{"compound": "monolayer BiOI in contact with Os(0001)", "method": "ML-r2SCAN+rVV10", "rigid work of separation [J/m^2]": 0.67}
{"compound": "Pb(001) on top of BP(110) (zinc blende structure)", "method": "ML-r2SCAN+rVV10 with HSE06 band edges", "electron barrier height [eV]": 1.28}
{"compound": "CaTiO3(001) deposited on CuGaSe2(101)", "method": "ML-r2SCAN+rVV10 with HSE06 band edges", "valence band lineup (film measured from the substrate) [eV]": -2.85}
{"compound": "monoclinic Sr6SeTe5", "space_group": "C2/m, no. 12", "system": "Se-on-Te antisite (Se_Te)", "method": "ML-r2SCAN+rVV10 with HSE06 band edges", "remark": "further charges may be stable", "E(+1/0) - E_VBM [eV]": 0.01}